# Learned estimates of DFT results for possibly hypothetical materials

With ML-r2SCAN+rVV10, we obtain for SrSnI2Br2 [P63mc, no. 186] a r2SCAN-BTE orientationally averaged lattice thermal conductivity at room temperature in the isotopically pure limit of 0.66 W/mK.

Calculations on Cs3TaTe4 [P213] (temperature: 300) with ML-r2SCAN+rVV10 yield a r2SCAN-BTE orientationally averaged lattice thermal conductivity at room temperature in the isotopically pure limit of 0.240 W/mK.

With ML-r2SCAN+rVV10, we obtain for Sr2CuInO3S [Fdd2, no. 43] a r2SCAN-BTE orientationally averaged lattice thermal conductivity at room temperature in the isotopically pure limit of 1.86 W/mK.

With ML-r2SCAN, we obtain for Zn2Sn2SbAs3 [C2, no. 5] a r2SCAN-BTE orientationally averaged lattice thermal conductivity at room temperature in the isotopically pure limit of 13.3 W/mK.

Calculations on rubidium magnesium hydride (Rb4Mg3H10) [Cmce, no. 64] (for T = 300 K) with ML-r2SCAN yield a monoisotopic lattice thermal conductivity of 2.30 W/mK.

With ML-r2SCAN, we obtain for yttrium indium oxide (Y4In2O9) [P-3c1, no. 165] a r2SCAN-BTE orientationally averaged lattice thermal conductivity at room temperature in the isotopically pure limit of 6.8 W/mK.

Calculations on RbGaTe2 [I-42d] (at 300 K) with ML-r2SCAN+rVV10 yield a monoisotopic lattice thermal conductivity of 0.55 W/mK.

With ML-r2SCAN+rVV10, we obtain for K6In2As2S11 [Pnma, no. 62] (temperature: 300) a r2SCAN-BTE orientationally averaged lattice thermal conductivity at room temperature in the isotopically pure limit of 0.41 W/mK.

Calculations on NaCeGeO4 [Pnma, no. 62] (for T = 300 K) with ML-r2SCAN yield a monoisotopic lattice thermal conductivity of 3.02 W/mK.

With ML-r2SCAN, we obtain for Sr4SiSe2 [Pnma, no. 62] (for T = 300 K) a monoisotopic lattice thermal conductivity of 1.31 W/mK.

With ML-r2SCAN+rVV10, we obtain for Zn3AsTe2 [P1, no. 1] (for T = 300 K) a monoisotopic lattice thermal conductivity of 5.3 W/mK.

With ML-r2SCAN, we obtain for CaMg7Zn4O12 [P21/m] (at 300 K) a monoisotopic lattice thermal conductivity of 8.6 W/mK.

Calculations on CaBe3O4 [I-42m] (at 300 K) with ML-r2SCAN yield a monoisotopic lattice thermal conductivity of 13.4 W/mK.

With ML-r2SCAN, we obtain for GdBi2O4Cl [P4/mmm, no. 123] (for T = 300 K) a monoisotopic lattice thermal conductivity of 6.5 W/mK.

With ML-r2SCAN, we obtain for CuMg2IS4 [I-42m, no. 121] a r2SCAN-BTE orientationally averaged lattice thermal conductivity at room temperature in the isotopically pure limit of 2.75 W/mK.

With ML-r2SCAN+rVV10, we obtain for calcium magnesium indium sulfide (CaMgIn4S8) [R3m, no. 160] (for T = 300 K) a monoisotopic lattice thermal conductivity of 2.19 W/mK.